Estimated by a model fitted to DFT

With ML-predicted r²SCAN, we obtain for Ta migration by the interstitial mechanism in Si in Fd-3m (diamond-cubic, charge +3) a migration barrier of 1.93 eV.

With ML-predicted HSE, we obtain for vanadium interstitial migration in cuprite Cu₂O in Pn-3m, No. 224 (neutral charge state) a migration barrier of 0.68 eV.

Calculations on tantalum interstitial migration in rhombohedral YOF in R-3m, No. 166 (3+ charge state) with ML-estimated r²SCAN yield a migration barrier of 1.77 eV.

Calculations on Cl migration by the vacancy mechanism in BN in P63/mmc (hexagonal, on N's site, paired with a vacancy of N, charge +3) with surrogate HSE yield a migration barrier of 5.66 eV.

With ML-predicted r²SCAN, we obtain for C migration by the interstitial mechanism in ZnTe in F-43m (zinc-blende, charge -2) a migration barrier of 0.77 eV.

Calculations on beryllium interstitial migration in rhombohedral AlLaO₃ in R-3c, No. 167 (2+ charge state) with ML-predicted r²SCAN yield a migration barrier of 1.3 eV.

Calculations on vacancy-assisted diffusion of substitutional bromine on oxygen sites in β-Ga₂O₃ in C2/m, No. 12 (3+ charge state) with ML-r²SCAN yield a migration barrier of 2.11 eV.

Calculations on vacancy-assisted diffusion of substitutional tellurium on germanium sites in diamond-cubic Ge in Fd-3m, No. 227 (neutral charge state) with estimated r²SCAN yield a migration barrier of 1.19 eV.

With ML-estimated r²SCAN, we obtain for vacancy-assisted diffusion of substitutional titanium on carbon sites in 4H-SiC in P6₃mc, No. 186 (2- charge state) a migration barrier of 4.34 eV.

Calculations on copper interstitial migration in polar orthorhombic HfO₂ in Pca2₁, No. 29 (neutral charge state) with estimated r²SCAN yield a migration barrier of 1.25 eV.

With ML-r²SCAN, we obtain for tantalum interstitial migration in orthorhombic Si₂N₂O in Cmc2₁, No. 36 (3+ charge state) a migration barrier of 1.26 eV.

With surrogate r²SCAN, we obtain for iodine interstitial migration in bulk 2H-WS₂ in P6₃/mmc, No. 194 (1- charge state) a migration barrier of 1.12 eV.

Calculations on Bi migration by the interstitial mechanism in InP in F-43m (zinc-blende, charge +1) with surrogate HSE yield a migration barrier of 1.01 eV.

Calculations on vacancy-assisted diffusion of substitutional arsenic on oxygen sites in α-quartz SiO₂ in P3₂21, No. 154 (1- charge state) with ML-HSE yield a migration barrier of 4.89 eV.

Calculations on hydrogen interstitial migration in rutile GeO₂ in P4₂/mnm, No. 136 (1- charge state) with ML-HSE yield a migration barrier of 0.68 eV.

Calculations on N migration by the vacancy mechanism in ZnS in F-43m (zinc-blende, on S's site, paired with a vacancy of S, charge +3) with ML-predicted r²SCAN yield a migration barrier of 1.76 eV.

With surrogate HSE, we obtain for nickel interstitial migration in wurtzite ZnO in P6₃mc, No. 186 (neutral charge state) a migration barrier of 0.8 eV.

Calculations on vacancy-assisted diffusion of substitutional lithium on lanthanum sites in hexagonal La₂O₃ in P-3m1, No. 164 (5- charge state) with ML-estimated r²SCAN yield a migration barrier of 1.28 eV.

With surrogate HSE, we obtain for palladium interstitial migration in zinc-blende AlAs in F-43m, No. 216 (1+ charge state) a migration barrier of 0.38 eV.

Calculations on As migration by the interstitial mechanism in YF3 in Pnma (orthorhombic, charge +1) with estimated r²SCAN yield a migration barrier of 0.97 eV.

With ML-estimated r²SCAN, we obtain for tungsten interstitial migration in zinc-blende GaSb in F-43m, No. 216 (1+ charge state) a migration barrier of 0.85 eV.

With ML-predicted HSE, we obtain for vacancy-assisted diffusion of substitutional niobium on indium sites in bixbyite In₂O₃ in Ia-3, No. 206 (1- charge state) a migration barrier of 3.17 eV.

Calculations on vacancy-assisted diffusion of substitutional tellurium on oxygen sites in θ-Al₂O₃ in C2/m, No. 12 (1+ charge state) with ML-r²SCAN yield a migration barrier of 3.71 eV.

Calculations on tungsten interstitial migration in wurtzite GaN in P6₃mc, No. 186 (4+ charge state) with ML-predicted r²SCAN yield a migration barrier of 1.46 eV.

With ML-r²SCAN, we obtain for vacancy-assisted diffusion of substitutional palladium on nitrogen sites in rock-salt TiN in Fm-3m, No. 225 a migration barrier of 3.35 eV.

With ML-estimated r²SCAN, we obtain for platinum interstitial migration in zinc-blende BAs in F-43m, No. 216 (neutral charge state) a migration barrier of 1.18 eV.

Calculations on Fe migration by the interstitial mechanism in SnO2 in P42/mnm (rutile, charge +2) with estimated r²SCAN yield a migration barrier of 0.64 eV.

With surrogate r²SCAN, we obtain for manganese interstitial migration in rutile TiO₂ in P4₂/mnm, No. 136 (1+ charge state) a migration barrier of 0.89 eV.

With surrogate r²SCAN, we obtain for rhenium interstitial migration in ordered ferroelectric ZrHfO₄ in Pc, No. 7 (2+ charge state) a migration barrier of 2.44 eV.

With surrogate r²SCAN, we obtain for Mo migration by the vacancy mechanism in ZnSe in F-43m (zinc-blende, on Zn's site, paired with a vacancy of Zn, charge -1) a migration barrier of 1.69 eV.

With ML-predicted HSE, we obtain for silicon interstitial migration in ordered zinc-blende GaInAs₂ in P-4m2, No. 115 (neutral charge state) a migration barrier of 0.58 eV.

Calculations on nitrogen interstitial migration in fluorite-type CaF₂ in Fm-3m, No. 225 (3+ charge state) with ML-HSE yield a migration barrier of 0.98 eV.